ML-r2SCAN+rVV10 with HSE06 band edges predicts that P4/nmm CaHI(001) on I222 Ag2BaSnS4(010), fit 2 has a valence band lineup (CaHI measured from Ag₂BaSnS₄) of -1.34 eV.

ML-r2SCAN with HSE06 band edges gives MgRh deposited on ZnO (0001) (remark: this method failed a lab check) a Schottky barrier height for electrons of -0.07 eV.

ML-r2SCAN on a learned potential's paths predicts that Ca vacancy (V_Ca) diffusion in CaGeO₃ (Pm3̄m) (ion charge: 1, path: the easiest) has an activation barrier for hopping of 3.33 eV.

ML-r2SCAN+U gives RaSr5Cr3SnO15 (P312) an electron effective mass of 14.3 m₀.